ML-DD-r2SCANH gives Ca4Zr3O10 (Pbca) a predicted electronic band gap of 6.7 eV.

an ML model of a dielectric-dependent hybrid with spin–orbit coupling predicts that the β-Ga0.75Al1.25O3–β-Ga2O3 heterointerface, strained to β-Al1.5In0.5O3 (−201) (remark: this method failed a lab check) has a valence band offset ΔE_v (positive if lower in β-Ga2O3) of -0.3 eV.

ML-r2SCAN+rVV10 gives Cs2Ag2SnTe5Au2 (Cc) a predicted electronic band gap of 0.8 eV.

ML-r2SCAN+rVV10 predicts that BPF6 (P3) has a G of 4.6 GPa.